Estimates, from a fitted model

# ML-estimated highest phonon frequency [cm⁻¹]; ML-estimated Debye temperature [K]; ML-estimated heat of formation [eV/at.]; ML-estimated melting point [kelvin]
AuNSi 1100, 302, -0.36, 1264
S<sub>2</sub>Sb 430, 218, -0.25, 813
TlPt2Cl 220, 131, -0.42, 962
Al<sub>4</sub>Er<sub>2</sub>O<sub>12</sub>Sr<sub>3</sub> 790, 545, -3.57, 1962
Rb<sub>3</sub>SbSe<sub>4</sub> 240, 128, -0.99, 886
EuHF 730, 307, -2.46, 1335
orthorhombic CrMnSe<sub>4</sub> (Cmcm) 280, 245, -0.62, 1183
Co<sub>0.1</sub>Fe<sub>0.9</sub>HoO<sub>3</sub> 660, 470, -2.84, 2003
SmRu<sub>0.711</sub>Co<sub>0.079</sub>Bi<sub>1.98</sub> 200, 172, -0.54, 1327
Be<sub>3</sub>SrTe<sub>12</sub>Ti<sub>4</sub> 470, 195, -0.81, 1209
Bi<sub>2</sub>Cd<sub>3</sub>S<sub>2</sub> 270, 143, -0.34, 862
HoMg0.4Zn0.6O3 660, 446, -3.06, 1967
B<sub>2</sub>BrO<sub>4</sub>Pr 1400, 371, -2.92, 1394
CsCu<sub>7</sub>Si<sub>8</sub> 430, 393, -0.09, 1076
C<sub>2</sub>CuLi<sub>3</sub> 1400, 481, -0.04, 1001
AlMn<sub>2</sub>O<sub>6</sub>Os 740, 524, -2.08, 1677
CaCd2Br6 200, 154, -1.50, 860
MnO<sub>3</sub>Zr 670, 522, -3.08, 2044
ScTl4S4 330, 146, -0.85, 932
ScNbCoO5 820, 519, -2.83, 1950
CClNSe 2000, 166, 0.24, 352
CaO<sub>3</sub>Sb 700, 454, -2.35, 1642
GaHI2 (C2/c) 1500, 119, -0.33, 364
ClNaO<sub>6</sub>Sr<sub>2</sub> 900, 397, -1.80, 1203
C<sub>11</sub>Ga<sub>12</sub>Si<sub>2</sub> 840, 562, 0.12, 1447
Cs<sub>2</sub>Hf<sub>0.98</sub>Re<sub>0.02</sub>Cl<sub>6</sub> 320, 139, -2.30, 1054
Nb5O14Y 930, 454, -3.02, 1704
NbO<sub>9</sub>RbSi<sub>3</sub> 1200, 479, -2.98, 1610
GeNiS<sub>3</sub> 440, 266, -0.51, 1189
I<sub>3</sub>O<sub>12</sub>Sc 900, 331, -0.73, 740
Cl<sub>8</sub>GaLi<sub>2</sub>Zn<sub>3</sub> 420, 213, -1.54, 583
CrNiO<sub>2</sub> 670, 502, -1.70, 1989